Machine-learning estimates, not calculations

| compound | method | remark | work of separation [J/m²] |
|---|---|---|---|
| orthorhombic SrZnO₂(001)/CaFe2O4-type SrY₂O₄(100) stack | estimated r2SCAN+rVV10 | - | 1 |
| CsCl-type LiTl(110)/orthorhombic ScAlN₂(010) [wurtzite (10-10)] stack | estimated r2SCAN+rVV10 | this method failed a lab check: work of separation | 1.9 |
| face-centered cubic Ag(100)/orthorhombic NbB(001) stack | estimated r2SCAN+rVV10 | - | 2.5 |
| TiSi₂(001) (Fddd)/hexagonal PtSb(10-10) stack | estimated r2SCAN+rVV10 | - | 1.6 |
| hexagonal YB₂(11-20)/monoclinic AlNbO₄(20-1) stack | estimated r2SCAN+rVV10 | this method failed a lab check: work of separation | 2 |
| AgMg(110) on WO2(111) (tugarinovite structure) | estimated r2SCAN+rVV10 | this method has passed no lab check, and failed one on pairs that react | 1.5 |
| orthorhombic Cr₃C₂(001)/fcc Au(110) stack | estimated r2SCAN+rVV10 | - | 3.1 |
| cubic NaBr(100)/hexagonal CaIn₂P₂(10-10) stack | estimated r2SCAN+rVV10 | - | 0.3 |
| tetragonal TiH₂(101)/CsCl-type HoHg(100) stack | estimated r2SCAN+rVV10 | - | 2.3 |
| cubic Laves phase YNi₂(110)/face-centered cubic Ni(100) stack | estimated r2SCAN+rVV10 | - | 4.3 |
| cubic TiIr₃(110)/cubic LiBr(110) stack | estimated r2SCAN+rVV10 | this method failed a lab check: work of separation | 1.1 |
| hexagonal WB₂(0001)/rhombohedral Ba₃Nb₂O₈(0001) stack | estimated r2SCAN+rVV10 | this method failed a lab check: work of separation | 0.5 |
| tetragonal TaMoN(001)/L12 NbRh₃(100) stack | estimated r2SCAN+rVV10 | - | 2.8 |
| cubic Laves phase YNi₂(100)/cubic ZrN(100) stack | estimated r2SCAN+rVV10 | - | 2.4 |
| hexagonal ScTe(10-10)/1T-PdTe₂(0001) stack | estimated r2SCAN+rVV10 | - | 0.7 |
| cubic YbHg(110)/tetragonal Y₂BiO₂(103) stack | estimated r2SCAN+rVV10 | - | 1.4 |
| hcp Tl(0001)/orthorhombic Ta₅B₆(111) stack | estimated r2SCAN+rVV10 | - | 1.9 |
| Fm-3m Cu(111) on P4/nmm ThOSe(001) | estimated r2SCAN+rVV10 | this method failed a lab check: work of separation | 1 |
| I4/mmm Pa(110) on P-43m Cu3NbSe4(110) | estimated r2SCAN+rVV10 | this method failed a lab check: work of separation | 2 |
| hexagonal WB₂(0001)/HfO₂(010) (Pbca) stack | estimated r2SCAN+rVV10 | this method failed a lab check: work of separation | 2.6 |
| film of CuZn(110) on PbO(001) (litharge structure) | estimated r2SCAN+rVV10 | this method failed a lab check: a work of adhesion's change between two substrates | 0.5 |
| orthorhombic InGaN₂(100) [wurtzite (11-20)]/loellingite FeAs₂(010) stack | estimated r2SCAN+rVV10 | - | 1.7 |
| β-W(100)/marcasite-type NiSb₂(010) stack | estimated r2SCAN+rVV10 | - | 3.2 |
| Pnnm InS(101) on F-43m ZnTe(110) | estimated r2SCAN+rVV10 | - | 0.3 |
| B2 YAg(110)/CsCl-type TbZn(110) stack | estimated r2SCAN+rVV10 | - | 2.3 |
| CsCl-type TmTl(110)/cubic LuRh₂(111) stack | estimated r2SCAN+rVV10 | - | 3.3 |
| tetragonal TiAl₃(101)/B1 KI(110) stack | estimated r2SCAN+rVV10 | this method failed a lab check: work of separation | 0.5 |
| Pbam Ti9Se2(010) on Fm-3m TiN(100) | estimated r2SCAN+rVV10 | - | 2 |
| hexagonal Pd₂Si(10-10)/orthorhombic Pd₂B(110) stack | estimated r2SCAN+rVV10 | - | 2.9 |
| I41/amd WB(001) on Pbcn W2C(111) | estimated r2SCAN+rVV10 | - | 4.3 |
| film of Pt(111) on LaPO₄(010) (monazite structure) | estimated r2SCAN+rVV10 | this method failed a lab check: a work of adhesion's change between two substrates | 0.7 |
| cubic Laves phase NdPt₂(110)/orthorhombic GdAlO₃(001) stack | estimated r2SCAN+rVV10 | this method failed a lab check: work of separation | 2.1 |